Output of a DFT surrogate for known or invented materials

* vanadium tetrachloride [P42/mnm]: ML-r²SCAN+U+rVV10 distance to the next conduction band of its spin 0.01 eV
* OsPtGaAl [Pmmm]: ML-r2SCAN longitudinal sound speed 5.06 km/s
* GeW2 [I4/mcm]: ML-r2SCAN colour CIELAB (L*) 78.1
* SrCa2SiB2C6 [P4/m]: ML-r²SCAN + SOC conduction spin splitting coefficient α 0.0000 eV Å